Surrogate-model predictions

{"formula": "Re (10-11) grown on ZnSnO3 (11-20)", "xc": "ML-estimated r2SCAN+rVV10", "remark": "this method failed a lab check: work of separation", "work of separation [J/m²]": 3.1}
{"formula": "Li2Te (111) grown on BeTe (110)", "xc": "ML-estimated r2SCAN+rVV10", "work of separation [J/m²]": 0.27}
{"formula": "Na (110) grown on PtGe (011)", "xc": "ML-estimated r2SCAN+rVV10", "work of separation [J/m²]": 1.53}
{"formula": "Cr (110)/Y2SiO5 (−111)", "xc": "ML-estimated r2SCAN+rVV10", "remark": "this method failed a lab check: a work of adhesion's change between two substrates", "work of separation [J/m²]": 1.64}
{"formula": "ThSe (100) grown on LuN (100)", "xc": "ML-estimated r2SCAN+rVV10", "remark": "this method failed a lab check: work of separation", "work of separation [J/m²]": 0.73}
{"formula": "Bi (01-12) grown on KNdTe2 (10-14)", "xc": "ML-estimated r2SCAN+rVV10", "remark": "this method failed a lab check: work of separation", "work of separation [J/m²]": 0.47}
{"formula": "PtGe2 (110) grown on LaCd (100)", "xc": "ML-estimated r2SCAN+rVV10", "work of separation [J/m²]": 3.02}
{"formula": "GeSb2Te4 (0001) grown on CaMg2N2 (0001)", "xc": "ML-estimated r2SCAN+rVV10", "work of separation [J/m²]": 0.51}